Machine-learning estimates for possibly hypothetical materials:

[ML-r2SCAN] Ta3Ru/a-ZrO2 stack (remark: a learned potential made the glass; this method failed a lab check): effective metal work function = 3.96 eV
[ML-r2SCAN] crystalline Ta3W/a-Al2O3 stack (remark: a learned potential made the glass; this method failed a lab check): effective metal work function = 4.07 eV
[ML-r2SCAN] Ir3La/a-ZrO2 stack (remark: a learned potential made the glass; this method failed a lab check): effective metal work function = 3.85 eV
[ML-r2SCAN] crystalline VN on amorphous ZrO2 with 4.5 O/nm² between them (remark: a learned potential made the glass; this method failed a lab check): effective metal work function = 4.96 eV
[ML-r2SCAN] crystalline MoAlC2/a-HfSiO4 stack, with 7 O/nm² at the interface (remark: a learned potential made the glass; this method failed a lab check): effective metal work function = 4.52 eV
[ML-r2SCAN] crystalline TiZr/a-HfO2 stack, with 7 O/nm² at the interface (remark: a learned potential made the glass; this method failed a lab check): effective metal work function = 3.56 eV
[ML-r2SCAN] largely disordered Cd3Nb/a-ZrO2 stack, with 2 O/nm² at the interface (remark: a learned potential made the glass; this method failed a lab check): effective metal work function = 3.96 eV
[ML-r2SCAN] Re3Ir on amorphous HfO2 (remark: a learned potential made the glass; this method failed a lab check): effective metal work function = 4.26 eV